# Approximate values from a learned model for real and hypothetical materials (not first-principles results)

ML-r2SCAN+rVV10 run on monoclinic Cs3SrAgTe2Se3 in C2, calculated at 300 K finished: isotopically pure lattice thermal conductivity = 0.40 W/(m K)
ML-r2SCAN run on monoclinic Li2Cd3GaFeSe6O4 in P21/c finished: mean lattice thermal conductivity with one isotope of each element at 300 K by the Boltzmann equation in r2SCAN = 1.19 W/(m K)
ML-r2SCAN+rVV10 run on tetragonal CuCo4FeSe8 in P-421m, calculated at 300 K finished: isotopically pure lattice thermal conductivity = 9.8 W/(m K)
ML-r2SCAN+rVV10 run on tetragonal Rb3Mg2F7 in I4/mmm, calculated at 300 K finished: isotopically pure lattice thermal conductivity = 3.5 W/(m K)
ML-r2SCAN run on monoclinic strontium aluminate (SrAl2O4) in P21/c, calculated at 300 K finished: isotopically pure lattice thermal conductivity = 2.25 W/(m K)
ML-r2SCAN run on monoclinic Mn3Al2Ga2Sb6Os2 in P21/c finished: mean lattice thermal conductivity with one isotope of each element at 300 K by the Boltzmann equation in r2SCAN = 2.79 W/(m K)
ML-r2SCAN+U run on TiIn2CuMoO7 in P21/c, at 300 K finished: isotopically pure lattice thermal conductivity = 2.49 W/(m K)
ML-r2SCAN run on triclinic PdHf11O24 in P1, calculated at 300 K finished: isotopically pure lattice thermal conductivity = 5.5 W/(m K)
ML-r2SCAN run on orthorhombic LaAgSeTe in Cmm2, calculated at 300 K finished: isotopically pure lattice thermal conductivity = 1.02 W/(m K)
ML-r2SCAN+U run on triclinic Ca2NiMoO6 in P-1, calculated at 300 K finished: isotopically pure lattice thermal conductivity = 4.1 W/(m K)
ML-r2SCAN run on Lu4Be2SiO12 in P-1, at 300 K finished: isotopically pure lattice thermal conductivity = 5.4 W/(m K)
ML-r2SCAN run on rhombohedral AuAlS2 in R-3m, calculated at 300 K finished: isotopically pure lattice thermal conductivity = 17.1 W/(m K)